Machine-learning estimates, not calculations

Formula & Method & Remark & Ideal work of separation [J m-2] \\
\hline
Nb(110) [Im-3m] covered by In(001) [I4/mmm] & ML-predicted r2SCAN+rVV10 & - & 2.59 \\
Ga(001) [Cmce] covered by SrMg(111) [Pm-3m] & ML-predicted r2SCAN+rVV10 & - & 1.79 \\
SiO2(001) [I-42d] covered by YPo(100) [Fm-3m] & ML-predicted r2SCAN+rVV10 & this method failed a lab check: work of separation & 1.67 \\
Pm-3m ScPd3(110) on P-4m2 HgCdTe2(100) [zincblende (110)] & ML-predicted r2SCAN+rVV10 & this method failed a lab check: work of separation & 1.84 \\
Lu2Ti2O7(100) [Fd-3m] covered by Zr3GeO8(001) [I-42m] & ML-predicted r2SCAN+rVV10 & - & 1.89 \\
IrGe4(10-11) [P3121] covered by Ta2GaC(0001) [P63/mmc] & ML-predicted r2SCAN+rVV10 & - & 3.75 \\
AuZn(100) [Pm-3m] covered by CuS(0001) [P63/mmc] & ML-predicted r2SCAN+rVV10 & - & 1.9 \\
Ni(001) bonded to Si-terminated Ti3SiC2(0001) & ML-predicted r2SCAN+rVV10 & this method has passed no lab check, and failed one on pairs that react & 5.14 \\